Surrogate-model predictions

## ZnCN2 (110) on a WS2 (0001) substrate
ML-predicted r2SCAN+rVV10 results
work of separation W_sep: 0.29 J/m²

## NbGa3 (101) on a RuO2 (101) substrate
ML-predicted r2SCAN+rVV10 results
work of separation W_sep: 2.85 J/m²

## NiSi (001) on a Ni3B (010) substrate
ML-predicted r2SCAN+rVV10 results
work of separation W_sep: 4.71 J/m²

## Ho (10-10) on a TiGa3 (112) substrate
ML-predicted r2SCAN+rVV10 results
work of separation W_sep: 2.75 J/m²

## R-3m Ba3V2O8(0001) on Fm-3m NaBr(100)
ML-predicted r2SCAN+rVV10 results
work of separation W_sep: 0.32 J/m²

## P6/mmm TiB2(10-11) on Fd-3m LiGa(110)
ML-predicted r2SCAN+rVV10 results
work of separation W_sep: 2.16 J/m²

## Li2ZrF6 (10-10) on a SrCN2 (11-20) substrate
ML-predicted r2SCAN+rVV10 results
work of separation W_sep: 0.54 J/m²

## SrHg (100) on a NbIr3 (100) substrate
ML-predicted r2SCAN+rVV10 results
work of separation W_sep: 3.14 J/m²